triclinic TlCs$_{2}$SbO$_{4}$ (P$\bar{1}$, #2), temp. 300 K by ML-DFT-r2SCAN => isotopically pure lattice thermal conductivity 0.6 W/(m K)